# Output of a DFT surrogate for real and hypothetical materials (not calculations)

With ML-r²SCAN+rVV10, we obtain for H14Li11OS (#2) an atomization energy per atom of 2.66 eV per atom.
With ML-r²SCAN, we obtain for AlBiNiO4 (#74) an atomization energy per atom of 4.95 eV per atom.
Calculations on CuNi4PdSc6 (#71) with ML-r²SCAN yield an atomization energy per atom of 4.74 eV per atom.
With ML-r²SCAN, we obtain for AlSc2Si (#38) an atomization energy per atom of 4.73 eV per atom.